Estimated by a model fitted to DFT

According to surrogate HSE06, a nearest-neighbor pair of the Hf vacancy and substitutional Y on the Hf sublattice in monoclinic HfO2 (remark: shallow levels aren't counted) has an energy of the -3/-5 transition above the valence band top of 2.42 eV.
At the ML-estimated HSE06 level, the 1NN complex of an interstitial Be atom with Br occupying one N site in wurtzite GaN (P63mc) (remark: shallow levels aren't counted) shows a (+2/0) level measured from the valence band maximum of 3.07 eV.
At the ML-estimated r2SCAN level, the +2 state of the S_C-V_C pair in SiC (P63mc) (4H) shows a diffusion barrier of 4.67 eV.
At the ML-HSE06 level, interstitial vanadium diffusion in monoclinic zirconium(IV) oxide (q = 0) shows a migration barrier of 2.42 eV.
According to ML-HSE06, substitutional sodium on the silicon sublattice paired with a rhenium atom occupying a silicon site in alpha-quartz SiO2 (P3221) (remark: shallow levels aren't counted) has a transition level above valence band (-2/-3) of 6.8 eV.
At the ML-predicted HSE level, a pair made of an Y dopant on an Al site and interstitial vanadium in wurtzite aluminum nitride shows a pair binding energy for Y_Al⁰ + vanadium_i⁻ -> (Y_Al–vanadium_i)⁻ (isolated defects minus complex) of 0.79 eV.
According to ML-estimated HSE06, W migration by the vacancy mechanism in Al2O3 (R-3c) (corundum, on Al's site, paired with a vacancy of Al, charge -2) has a migration energy of 2.89 eV.
According to ML-predicted r2SCAN, Ti substituting Si and migrating via a Si vacancy in fluorite-type NiSi2 has a hopping barrier for long-range diffusion of 1.89 eV.